{"formula": "Ca₃Ge₂O₇", "sg": "Ima2", "xc": "ML-r2SCAN", "electron polaron binding energy E_p [meV]": 143}